## rhombohedral La2NiOs3 [No. 166]
ML-DFT (r2SCAN) results
predicted band gap Eg: 0.00 eV

## rhombohedral BiFrNa2 [No. 148]
ML-r2SCAN+rVV10 results
predicted band gap Eg: 0.25 eV